| Compound | Space group | System | Theory | Remark | Result |
|---|---|---|---|---|---|
| amorphous Si1O1.71N0.19 on monolayer WSe2 | - | - | ML-r²SCAN with hybrid band edges | a learned potential made the glass; this method failed a lab check | conduction band offset (Si₁O₁.₇₁N₀.₁₉ relative to WSe₂) 2.2 eV |
| Mn₃Bi₂S₂ | I2₁3 | - | ML-DFT (r2SCAN) | - | bulk modulus K 41 GPa |
| orthorhombic V₂B₃(010) deposited on cubic BaSe(100) | - | - | ML-r²SCAN+rVV10 with HSE06 band edges | this method failed a lab check | Schottky barrier Φn 0.1 eV |
| CaTiO₃/Ba₀.₅Sr₀.₅Ti₀.₂₅Ge₀.₇₅O₃ heterojunction, strained to SrTiO₃ (001) | - | - | an ML model of a dielectric-dependent hybrid + spin-orbit coupling | this method failed a lab check | barrier height for holes going from CaTiO₃ to Ba₀.₅Sr₀.₅Ti₀.₂₅Ge₀.₇₅O₃ -0.1 eV |
| amorphous Ge₉S₁₇Se₆₈Te₆ | - | - | ML-DFT (r2SCAN) | a learned potential made the glass | static dielectric constant 8 |
| NbPt₂Fe | P4/mmm | (101) facet | ML-DFT (r2SCAN) | - | electron work function 4.5 eV |
| amorphous Si₀.₇₅Zr₀.₁₃Al₀.₀₆La₀.₀₆O₁.₉₄ | - | - | an ML model of a learned potential | - | mass per unit volume 2.8 g cm⁻³ |
| IrCr3O | P4/mmm | (102) surface | ML-DFT (PBEsol) | - | electron work function 4.5 eV |